Machine-learning estimates, not calculations

Compound; Symmetry; Case; Functional; Remark; Result
β-Si3N4; P63/m; Fe on Si's site next to In on Si's site; ML-predicted hybrid DFT (HSE06); -; E_b ((Fe_Si–In_Si)⁰ formed from Fe_Si⁰ + In_Si⁰, > 0 is attractive) 0.72 eV
monoclinic Ga₂O₃; -; yttrium replacing gallium adjacent to carbon replacing oxygen (YGa–CO); estimated hybrid DFT (HSE06); -; E_b ((C_O–Y_Ga)³⁺ formed from C_O³⁺ + Y_Ga⁰, > 0 is attractive) 0.01 eV
diamond cubic Si; -; lithium in an interstitial position adjacent to a substitutional sodium dopant (Liᵢ–Na_Si); surrogate hybrid DFT (HSE06); shallow levels aren't counted; E_c − ε(0/+) 0.93 eV
scandium oxide (Sc₂O₃); Ia3̄, #206; migration of the germanium interstitial, bixbyite, q = +4; surrogate DFT (r2SCAN); -; migration barrier 2.01 eV
wurtzite AlN; P63mc; Ta on Al's site next to Te on N's site; estimated hybrid DFT (HSE06); -; E_b ((Ta_Al–Te_N)⁻ formed from Ta_Al⁻ + Te_N⁰, > 0 is attractive) 2.26 eV
aluminum oxide (Al₂O₃); C2/m, #12; vacancy-mediated sodium diffusion on the aluminum sublattice, θ-phase, q = -5; ML-predicted hybrid DFT (HSE06); -; migration barrier 2.69 eV
monoclinic ZrO2; P21/c; Ga on Zr's site next to interstitial C; estimated hybrid DFT (HSE06); shallow levels aren't counted; ε(−/0) − E_v 3.44 eV
HfSiO₄; I4₁/amd, #141; magnesium replacing silicon adjacent to barium replacing silicon (MgSi–BaSi); estimated hybrid DFT (HSE06); -; E_b ((Ba_Si–Mg_Si)²⁻ formed from Ba_Si⁰ + Mg_Si²⁻, > 0 is attractive) 0.89 eV
alpha-quartz SiO₂; -; cadmium replacing silicon adjacent to silver replacing silicon (CdSi–AgSi); ML-hybrid DFT (HSE06); -; E_b (E_F at the VBM, > 0 is attractive) 1.16 eV
baddeleyite-type HfO₂; -; tin replacing hafnium adjacent to iron replacing hafnium (SnHf–FeHf); ML-hybrid DFT (HSE06); shallow levels aren't counted; ε(4−/2−) − E_v 4.87 eV
zinc-blende GaP; -; nitrogen replacing phosphorus adjacent to bromine replacing phosphorus (NP–BrP); ML-hybrid DFT (HSE06); shallow levels aren't counted; ε(0/+) − E_v 1.55 eV
C; Fd3̄m, #227; carbon self-interstitial adjacent to a substitutional silicon dopant (Cᵢ–Si_C); ML-estimated hybrid DFT (HSE06); -; E_b ((Si_C–Cᵢ)⁻ formed from Si_C⁰ + Cᵢ⁻, > 0 is attractive) 2.11 eV
zinc-blende GaAs; -; yttrium replacing gallium adjacent to indium replacing gallium (YGa–InGa); surrogate hybrid DFT (HSE06); -; E_b (E_F at the CBM, > 0 is attractive) -0.03 eV
zircon-type ZrSiO₄; -; hydrogen in an interstitial position adjacent to calcium replacing silicon (Hᵢ–Ca_Si); surrogate hybrid DFT (HSE06); -; E_b ((Ca_Si–Hᵢ)³⁻ formed from Ca_Si²⁻ + Hᵢ⁻, > 0 is attractive) -0.39 eV
hexagonal GaN; -; lithium in an interstitial position adjacent to germanium replacing gallium (Liᵢ–Ge_Ga); ML-estimated hybrid DFT (HSE06); -; E_b (neutral defects, > 0 is attractive) -0.47 eV
Ge-I; -; hydrogen in an interstitial position adjacent to a substitutional tellurium dopant (Hᵢ–Te_Ge); estimated hybrid DFT (HSE06); -; E_b ((Te_Ge–Hᵢ)⁺ formed from Te_Ge²⁺ + Hᵢ⁻, > 0 is attractive) 1.3 eV
TaN; P-6m2; Sn migration by the vacancy mechanism, WC-type, on Ta's site, paired with a vacancy of Ta; estimated DFT (r2SCAN); -; migration barrier 3.6 eV
wurtzite ZnO; P63mc; As on O's site next to Nb on Zn's site; ML-predicted hybrid DFT (HSE06); -; E_b ((As_O–Nb_Zn)³⁺ formed from As_O⁰ + Nb_Zn³⁺, > 0 is attractive) 0.73 eV
InGaAs2; P-4m2; Mn migration by the interstitial mechanism, ordered zinc-blende, charge +1; estimated DFT (r2SCAN); -; migration barrier 0.4 eV
rhombohedral perovskite LaAlO₃; -; scandium replacing aluminum adjacent to barium replacing aluminum (ScAl–BaAl); ML-estimated hybrid DFT (HSE06); -; E_b ((Ba_Al–Sc_Al)⁰ formed from Ba_Al⁰ + Sc_Al⁰, > 0 is attractive) 0.11 eV
cassiterite (SnO₂); -; iron in an interstitial position adjacent to molybdenum replacing tin (Feᵢ–Mo_Sn); ML-hybrid DFT (HSE06); -; E_b ((Mo_Sn–Feᵢ)⁺ formed from Mo_Sn⁰ + Feᵢ⁺, > 0 is attractive) 0.51 eV
indium gallium zinc oxide (InGaZnO₄); P2/m, #10; silicon replacing gallium adjacent to rhenium replacing indium (SiGa–ReIn), ordered alloy phase; surrogate hybrid DFT (HSE06); -; E_b ((Re_In–Si_Ga)⁴⁺ formed from Re_In³⁺ + Si_Ga⁺, > 0 is attractive) -0.79 eV
3C-SiC; -; indium replacing carbon adjacent to beryllium replacing silicon (InC–BeSi); ML-estimated hybrid DFT (HSE06); -; E_b ((Be_Si–In_C)⁰ formed from Be_Si⁻ + In_C⁺, > 0 is attractive) 3.19 eV
cubic AlAs; -; cobalt in an interstitial position adjacent to an aluminum vacancy (Coᵢ–V_Al); ML-hybrid DFT (HSE06); -; E_b ((V_Al–Coᵢ)⁰ formed from V_Al⁻ + Coᵢ⁺, > 0 is attractive) 1.19 eV
bixbyite In₂O₃; Ia3̄, #206; potassium in an interstitial position adjacent to tungsten replacing indium (Kᵢ–W_In); ML-predicted hybrid DFT (HSE06); -; E_b ((W_In–Kᵢ)³⁺ formed from W_In³⁺ + Kᵢ⁺ + e⁻, > 0 is attractive) -0.69 eV
alpha-quartz GeO₂; -; yttrium replacing germanium adjacent to boron replacing germanium (YGe–BGe); estimated hybrid DFT (HSE06); -; E_b (neutral defects, > 0 is attractive) 1.75 eV
wurtzite BeO; P6₃mc, #186; chromium in an interstitial position adjacent to scandium replacing beryllium (Crᵢ–Sc_Be); ML-estimated hybrid DFT (HSE06); -; E_b ((Sc_Be–Crᵢ)⁺ formed from Sc_Be⁺ + Crᵢ⁰, > 0 is attractive) 1.08 eV
cubic Y₂O₃; Ia3̄, #206; chlorine in an interstitial position adjacent to lithium replacing yttrium (Clᵢ–Li_Y); surrogate hybrid DFT (HSE06); shallow levels aren't counted; ε(3−/2−) − E_v 3.56 eV
zinc-blende ZnSe; -; silicon replacing selenium adjacent to aluminum replacing zinc (SiSe–AlZn); surrogate hybrid DFT (HSE06); shallow levels aren't counted; ε(0/+) − E_v 0.58 eV
tungsten selenide (WSe₂); P6₃/mmc, #194; migration of the zirconium interstitial, bulk 2H, q = +1; ML-predicted hybrid DFT (HSE06); -; migration barrier 1.88 eV
ceria (CeO₂); Fm3̄m, #225; lithium replacing cerium adjacent to indium replacing cerium (LiCe–InCe); ML-predicted hybrid DFT (HSE06); -; E_b ((In_Ce–Li_Ce)²⁻ formed from In_Ce⁻ + Li_Ce⁻, > 0 is attractive) 0.56 eV
sinoite (Si₂N₂O); -; tantalum replacing silicon adjacent to oxygen on the nitrogen site (TaSi–ON); estimated hybrid DFT (HSE06); shallow levels aren't counted; ε(0/+) − E_v 3.21 eV